ML estimates for materials that may not exist.

We ran ML-RPBE on ZrCo4P2(211) (No. 136) and found that its adsorption energy of H by RPBE is -0.71 eV.